Formula & Method & Remark & Valence band lineup (Ge measured from InP) [eV] \\
\hline
Ge/InP on GaAs(001) & ML-HSE06 with spin–orbit coupling & this method failed a lab check & 0.8 \\